Rough figures, taken from calculations and perturbed at random.

The 2D migration barrier in the (0 0 1) plane obtained with approximate HSE06 for Tiᵢ diffusion in hexagonal zinc(II) oxide (ZnO) (No. 186, wurtzite, net charge +4) (remark: In r2SCAN a form with the displaced host atom further from the guest, or the host further rearranged, lies up to 0.5 eV below the lowest compact form) is about 1.65 eV.
Question: For substitutional C on Ge or Si sites at the Si₀.₅Ge₀.₅/Ge(001) interface (1.55·10¹⁴ at./cm²) (remark: the alloy is an ordered stand-in), what is the segregation energy relative to bulk germanium in approximate HSE06? Answer: about -0.24 eV.
Property: VBM of MoO₃ relative to MoS₂; system: monolayer MoS₂ stacked on monolayer MoO₃ (remark: unreliable, as it has next to no gap; this method failed a lab check: barrier for holes); approximate r2SCAN+rVV10 with HSE06 band edges value: about -2.13 eV.
Within the approximate r2SCAN approximation, the E_mig along [0 0 1] for Feᵢ diffusion in trigonal germania (GeO₂) (No. 152, α-quartz, triply positive, unpaired electrons: 5) takes the value 0.05 eV.
Density functional theory with approximate HSE06 puts the pair binding energy ((Si_Zr-Si_Zr) (q = -2) from Si_Zr (q = -1) + Si_Zr (q = -1), positive if bound) for the Si_Zr–Si_Zr pair in monoclinic zirconium dioxide (remark: some electrons of Si_Zr–Si_Zr(-2) may be the host's own) at 1.01 eV.
For reference, the approximate HSE06 (-/2-) level's depth below the conduction band minimum for the Hf_Al–Hᵢ pair in theta-aluminum oxide is 0.30 eV.
System: the As_Ga–Si_Ga pair in cubic gallium(III) arsenide; functional: approximate r2SCAN; (2+/+) level relative to the valence band maximum: 0.2 eV.
Question: For the Va_O–Va_Sc pair in cubic scandia, what is the (-/2-) level relative to the valence band maximum in approximate r2SCAN? Answer: about 3.9 eV.
Approximate r2SCAN predicts the acceptor ionization energy (0/-) for Y_Zr in monoclinic ordered Hf₀.₅Zr₀.₅O₂ (No. 7, chemically ordered alloy) to be about -0.42 eV.
Question: For the Ca_Al–Va_Al pair in wurtzite aluminum nitride (remark: Ca_Al–v_Al(+2) can rearrange into a lower defect; the host may rearrange around Ca_Al–v_Al(+2); Ca_Al–v_Al can rearrange into a lower defect; v_Al can rearrange into a lower defect), what is the pair binding energy (Fermi level at the valence band maximum, positive if bound) in approximate HSE06? Answer: 1.87 eV.
